Values estimated by a neural network for real and hypothetical materials (not simulated directly).

film of a-Al₀.₈Hf₀.₂O₁.₆ on MoS₂ monolayer; ML-r²SCAN with hybrid band edges (remark: a learned potential made the glass; this method failed a lab check); electron barrier height 2.34 eV
rhombohedral HoAlO₃ in R-3c; ML-r²SCAN, quasi-harmonic to first order; average linear CTE at room temperature (r2SCAN) 7.7 ppm/K